| Formula | Space group | Case | Theory | Remark | Result |
|---|---|---|---|---|---|
| monolayer GaSe on PtTe | - | - | ML-r2SCAN+rVV10 | - | unrelaxed work of separation 0.28 J/m² |
| monoclinic Ba<sub>3</sub>Fe<sub>2</sub>O<sub>6</sub> | P2<sub>1</sub>/c | - | ML-r2SCAN+U | - | formation energy -2.46 eV per atom |
| tetragonal MnO<sub>2</sub>(110) covered by orthorhombic CaTiO<sub>3</sub>(100) | - | - | ML-r2SCAN+rVV10 with HSE06 band edges | - | valence offset (film less substrate) -0.74 eV |
| interface between IrSn<sub>2</sub> and Si(100), with segregated N | - | - | ML-DFT (r2SCAN) | - | interface energy 0.51 J/m² |
| NiFe2O4 | Pmma | (100) surface | ML-r2SCAN+U | - | surface energy 1.40 J/m² |
| melt-quenched amorphous Zr<sub>0.5</sub>Nb<sub>0.3</sub>Ti<sub>0.2</sub>O<sub>2.15</sub> | - | - | ML-r2SCAN with HSE06's shift | a learned potential made the glass; this method failed a lab check | predicted Tauc gap 4.26 eV |
| cubic Ca<sub>16</sub>Hf<sub>9</sub>Ti<sub>4</sub>In<sub>3</sub>Rh | P-43m | - | ML-DFT (r2SCAN) | - | shear modulus 23.2 GPa |
| monoclinic K<sub>5</sub>EuTaP<sub>4</sub> | Cc | - | ML-r2SCAN and r2SCAN+rVV10 | - | electronic permittivity 5.59 |
| monoclinic Nb<sub>2</sub>Se(001) on top of rhombohedral KErS<sub>2</sub>(0001) | - | - | ML-r2SCAN+rVV10 | this method failed a lab check | work of separation 0.30 J/m² |
| melt-quenched amorphous Hf<sub>0.89</sub>Zr<sub>0.11</sub>O<sub>x</sub> | - | - | ML-r2SCAN+rVV10 | a learned potential made the glass | density 9.10 g/cm³ |
| monoclinic Rb<sub>3</sub>Al<sub>2</sub>(PO<sub>4</sub>)<sub>3</sub> | Cm | - | ML-DFT (r2SCAN) | - | electronic permittivity 2.29 |
| triclinic Sr<sub>8</sub>Sn<sub>7</sub>Te<sub>9</sub>S<sub>6</sub> | P1 | calculated at 300 K | ML-r2SCAN+rVV10 | - | isotopically pure lattice thermal conductivity 0.75 W/(m K) |